Machine-learning estimates, not calculations

| Formula | Method | Remark | Result |
|---|---|---|---|
| I41md TaP(001) on P4/nmm ZrS(001) | ML-estimated r2SCAN+rVV10 | - | ideal work of separation (W_sep) 2.84 J m⁻² |
| Ce(111) on NiSi(111) (MnP structure) | ML-estimated r2SCAN+rVV10 | this method has passed no lab check, and failed one on pairs that react | separation work 3.21 J m⁻² |
| tetragonal molybdenum disilicide (101)/cubic nickel monoaluminide (110) | ML-estimated r2SCAN+rVV10 | - | ideal work of separation (W_sep) 3.53 J m⁻² |
| trigonal zirconium diselenide (0001)/hexagonal zinc oxide (0001)A | ML-estimated r2SCAN+rVV10 | - | ideal work of separation (W_sep) 1 J m⁻² |
| rhombohedral aluminum fluoride (01-12)/orthorhombic AlGaN2 (010) [wurtzite (10-10)] | ML-estimated r2SCAN+rVV10 | - | ideal work of separation (W_sep) 1.01 J m⁻² |
| hexagonal cadmium sulfide (0001)A/cubic lithium sulfide (111) | ML-estimated r2SCAN+rVV10 | - | ideal work of separation (W_sep) 0.73 J m⁻² |
| orthorhombic Nb3B4 (101)/hexagonal Nb3Se4 (10-10) | ML-estimated r2SCAN+rVV10 | - | ideal work of separation (W_sep) 2.16 J m⁻² |
| hexagonal titanium (0001)/cubic lead selenide (100) | ML-estimated r2SCAN+rVV10 | this method failed a lab check: work of separation | ideal work of separation (W_sep) 2.67 J m⁻² |
| monoclinic Ta2Te3 (20-1)/trigonal lanthanum oxide (0001) | ML-estimated r2SCAN+rVV10 | this method failed a lab check: work of separation | ideal work of separation (W_sep) 0.43 J m⁻² |
| cubic titanium nitride (100)/cubic Co2MnAl (100) | ML-estimated r2SCAN+rVV10 | - | ideal work of separation (W_sep) 3.02 J m⁻² |
| cubic platinum (100)/rhombohedral PtCoO2 (11-20) | ML-estimated r2SCAN+rVV10 | - | ideal work of separation (W_sep) 2.71 J m⁻² |
| R-3c LaCuO3(11-20) on R-3m RbSmSe2(10-14) | ML-estimated r2SCAN+rVV10 | this method failed a lab check: work of separation | ideal work of separation (W_sep) 1.19 J m⁻² |
| orthorhombic Fe3Al2Si4 (021)/tetragonal zinc fluoride (110) | ML-estimated r2SCAN+rVV10 | this method failed a lab check: work of separation | ideal work of separation (W_sep) 1.17 J m⁻² |
| I4/mmm VNi3(101) on Cmcm ZrTe5(010) | ML-estimated r2SCAN+rVV10 | - | ideal work of separation (W_sep) 2.2 J m⁻² |
| monoclinic yttrium tantalate (001)/rhombohedral MgPdF6 (01-12) | ML-estimated r2SCAN+rVV10 | - | ideal work of separation (W_sep) 0.99 J m⁻² |
| cubic iridium (111)/trigonal lanthanum oxide (0001) | ML-estimated r2SCAN+rVV10 | this method failed a lab check: work of separation | ideal work of separation (W_sep) 1.41 J m⁻² |